ML-r2SCAN+rVV10 gives Pt₃Sn(111) in contact with Al-ended aluminium diboride-structured AlB₂(101̄4) (remark: this method failed a lab check) a reversible work per unit area to separate the interface into two free surfaces of 3.2 J/m².

ML-r2SCAN+rVV10 predicts that Cr(110) in contact with X2 oxyorthosilicate-structured Y₂SiO₅(001) (remark: this method failed a lab check) has a reversible work per unit area to separate the interface into two free surfaces of 1.4 J/m².

ML-r2SCAN+rVV10 predicts that In(101) in contact with rutile-structured SnO₂(110) (remark: this method failed a lab check) has a reversible work per unit area to separate the interface into two free surfaces of 1.3 J/m².

ML-r2SCAN+rVV10 gives Bi(0001) in contact with A-type sesquioxide-structured La₂O₃(0001) (remark: this method failed a lab check) a reversible work per unit area to separate the interface into two free surfaces of 0.3 J/m².

ML-r2SCAN+rVV10 gives Pt₃Sn(111) in contact with Sr-ended orthorhombic perovskite-structured SrHfO₃(101) (remark: this method failed a lab check) a reversible work per unit area to separate the interface into two free surfaces of 1.2 J/m².

ML-r2SCAN+rVV10 predicts that Sr(111) in contact with Al₂O₃(112̄0) (corundum type) (remark: this method failed a lab check) has a reversible work per unit area to separate the interface into two free surfaces of 1.3 J/m².

ML-r2SCAN+rVV10 gives Ag(001) in contact with lithiophosphate-structured Li₃PO₄(010) (remark: this method failed a lab check) a reversible work per unit area to separate the interface into two free surfaces of 0.5 J/m².

ML-r2SCAN+rVV10 predicts that Cd(0001) in contact with rock salt-structured HfC(001) (remark: this method failed a lab check) has a reversible work per unit area to separate the interface into two free surfaces of 1.3 J/m².

ML-r2SCAN+rVV10 gives Cr(110) in contact with molybdite-structured MoO₃(100) (remark: this method failed a lab check) a reversible work per unit area to separate the interface into two free surfaces of 2.7 J/m².

ML-r2SCAN+rVV10 predicts that Bi(0001) on YAlO3(001) (orthorhombic perovskite structure) (remark: this method failed a lab check) has a reversible work per unit area to separate the interface into two free surfaces of 0.4 J/m².

ML-r2SCAN+rVV10 gives Pt(001) in contact with B-ended aluminium diboride-structured VB₂(0001) (remark: this method failed a lab check) a reversible work per unit area to separate the interface into two free surfaces of 4.4 J/m².

ML-r2SCAN+rVV10 gives Ir(111) in contact with Sr-ended cubic perovskite-structured SrVO₃(001) (remark: this method failed a lab check) a reversible work per unit area to separate the interface into two free surfaces of 1.3 J/m².

ML-r2SCAN+rVV10 predicts that Cu₃Au(111) in contact with X2 oxyorthosilicate-structured Y₂SiO₅(001) (remark: this method failed a lab check) has a reversible work per unit area to separate the interface into two free surfaces of 0.9 J/m².

ML-r2SCAN+rVV10 predicts that Ti(0001) in contact with TiO₂(101) (anatase type) (remark: this method failed a lab check) has a reversible work per unit area to separate the interface into two free surfaces of 3.0 J/m².

ML-r2SCAN+rVV10 gives Ta(110) on W-ended WC(0001) (tungsten carbide structure) (remark: this method failed a lab check) a reversible work per unit area to separate the interface into two free surfaces of 5.6 J/m².

ML-r2SCAN+rVV10 gives Ce(001) in contact with spinel-structured MgGa₂O₄(001) (remark: this method failed a lab check) a reversible work per unit area to separate the interface into two free surfaces of 1.6 J/m².

ML-r2SCAN+rVV10 gives Ag(001) in contact with MnP-structured IrSi(011) (remark: this method failed a lab check) a reversible work per unit area to separate the interface into two free surfaces of 2.3 J/m².

ML-r2SCAN+rVV10 gives Au(001) in contact with berlinite-structured GaPO₄(011̄2) (remark: this method failed a lab check) a reversible work per unit area to separate the interface into two free surfaces of 0.6 J/m².

ML-r2SCAN+rVV10 gives Os(0001) on Si2N2O(010) (sinoite structure) (remark: this method failed a lab check) a reversible work per unit area to separate the interface into two free surfaces of 2.4 J/m².

ML-r2SCAN+rVV10 gives Bi(0001) on NbN(110) (rock salt structure) (remark: this method failed a lab check) a reversible work per unit area to separate the interface into two free surfaces of 1.3 J/m².

ML-r2SCAN+rVV10 gives Li(110) in contact with Al₂O₃(011̄2) (corundum type) (remark: this method failed a lab check) a reversible work per unit area to separate the interface into two free surfaces of 1.4 J/m².

ML-r2SCAN+rVV10 gives CuPd(110) in contact with V-ended aluminium diboride-structured VB₂(0001) (remark: this method failed a lab check) a reversible work per unit area to separate the interface into two free surfaces of 4.8 J/m².

ML-r2SCAN+rVV10 gives Ti(0001) in contact with rock salt-structured TiC(001) (remark: this method failed a lab check) a reversible work per unit area to separate the interface into two free surfaces of 4.0 J/m².

ML-r2SCAN+rVV10 gives Sr(001) on NaTaO3(120) (orthorhombic perovskite structure) (remark: this method failed a lab check) a reversible work per unit area to separate the interface into two free surfaces of 1.2 J/m².